Surrogate-model predictions

Ti₉Se₂(010) [Pbam] on Ag₂SiO₃(010) [P2₁2₁2₁] was studied in ML-r2SCAN+rVV10 (remark: this method failed a lab check: work of separation), where its ideal work of separation equals 2.86 J m-2.